# Output of a DFT surrogate for known or invented materials

Within ML-r²SCAN, Bi8Ni3Pd [R-3] is found to have a predicted bandgap of 0.00 eV.
Within ML-DD-RSH-CAM, gadolinium incorporated on the cerium sublattice (Gd(Ce)) in CeHf3O8 [P-1] (remark: further charges may be stable; 4f levels left out) is found to have a (−1/0) defect level above the top of the valence band of 1.54 eV.
Within ML-r²SCAN, the (1 1 2) surface of Ba4HfIr2O12V [P-1] is found to have a vacuum work function of 4.46 eV.
Within ML-r2SCAN+rVV10, AlIrSbY3 [P1] is found to have a predicted bandgap of 0.00 eV.
C8H18BCl2NO2 [P-1] was studied in ML-r2SCAN+rVV10, where its mh* equals 12.7 m0.
Within ML-r²SCAN, BeHfAs2 [I-42d] is found to have an εs of 13.5.
Within ML-r2SCAN+rVV10, non-crystalline SiO2-BaO-Al2O3 (25.3 mol% BaO and 5.3 mol% Al2O3, balance SiO2) (remark: a learned potential made the glass) is found to have a ΔEf of -3.13 eV/atom.
O3TlY [P-3c1] was studied in ML-r²SCAN, where its mh* equals 2.34 m0.
Within ML-r²SCAN, the amorphous SiO2/HfO2 interface modified by an oxide layer of 50 at.% B and 50 at.% U on a cation basis (remark: a learned potential made the glass; this method failed a lab check; the HfO2 is largely crystalline) is found to have a threshold-voltage change (ΔVTH) of -0.282 V.
non-crystalline Si0.58Al0.42O0.82N0.65 was studied in ML-r²SCAN (remark: a learned potential made the glass), where its static dielectric constant ε0 equals 7.8.
Within ML-r2SCAN+rVV10 with HSE06 band edges, selenium on the indium site (Se(In)) in TlInSe2 (thallium indium selenide) [I4/mcm] (in the growth that favours it most) (remark: further charges may be stable) is found to have an energy of defect formation with the Fermi level at the gap centre of 1.12 eV.
BaCa3Si10O6N12 [P1] was studied in ML-r2SCANh, where its predicted bandgap equals 5.01 eV.